Predictions of a model fitted to DFT (not calculations)

formula & theory & remark & unrelaxed W_ad [J m-2] \\
\hline
crystalline Nb₃HfC₄ gate on a-HfO₂, with 2 O/nm² at the interface & ML-DFT (r2SCAN) & a learned potential made the glass & 3.37 \\
Y₃Ga gate on a-SiO₂ & ML-DFT (r2SCAN) & a learned potential made the glass & 3.21 \\
crystalline LaPb on amorphous HfO2 & ML-DFT (r2SCAN) & a learned potential made the glass & 2.65 \\
crystalline PtNb gate on a-HfO₂ & ML-DFT (r2SCAN) & a learned potential made the glass & 3.48 \\
crystalline IrW gate on a-HfO₂ & ML-DFT (r2SCAN) & a learned potential made the glass & 2.91 \\
Bi₃Ni gate on a-HfO₂ & ML-DFT (r2SCAN) & a learned potential made the glass & 0.17 \\
largely disordered LaW gate on a-HfSiO₄, with 2 O/nm² at the interface & ML-DFT (r2SCAN) & a learned potential made the glass & 2.83 \\
BaZr gate on a-ZrO₂ & ML-DFT (r2SCAN) & a learned potential made the glass & 2.87 \\